Estimates, from a fitted model

Table. ML-estimated Debye characteristic temperature [K].
SbIr, 256
Ni4PCl, 342
Tl5Pb2O6, 138
NaHg2S4As, 170
ErSi5, 459
ErTlNi4, 281
TaTiGaN, 435
ZnBr, 158
Ba2CdP0.8As1.2, 208
Ru0.61Rh0.39, 503
Mn3P2S6, 277
ErSe3Pt2, 204
LaPt2B2, 258
CeGaAg2, 170
GaNiAs, 292
Rb2Zn2Si2O7, 364